Learned estimates of DFT results for materials that may not exist (not calculations)

## Ba$_{5}$Ge$_{6}$Rh$_{3}$O$_{23}$ (C2/m)
ML-r2SCAN shifted to the HSE06 gap results
predicted absorption onset energy minus bandgap: 0.05 eV

## Ti4FeI3Cl3O24 (C2)
ML-r2SCAN+U shifted to the HSE06 gap results
predicted absorption onset energy minus bandgap: 0.12 eV

## Tl3GdCe2S6 (C2/m)
ML-r2SCAN+rVV10 shifted to the HSE06 gap results
predicted absorption onset energy minus bandgap: 0.17 eV

## NiInPuO6 (P-31c)
ML-r2SCAN+U shifted to the HSE06 gap results
predicted absorption onset energy minus bandgap: 0.08 eV